Approximate values from a learned model for real and hypothetical materials:

1. β′-TaRu(101) contact to hexagonal CaP(10-10): ML-r²SCAN+rVV10 with HSE06 band edges (remark: this method failed a lab check) barrier height ΦBn 0.23 eV